Output of a DFT surrogate for possibly hypothetical materials:

When BaGaAlTiO6 in P2_1/c, No. 14 is calculated with ML-r2SCAN meta-GGA, the enthalpy of formation is -3.03 eV per atom.

We ran ML-r2SCAN meta-GGA on Y3Mg4Ag4Ge9Ir2 in I41/amd and found that its plasma frequency ωp is 2.82 eV.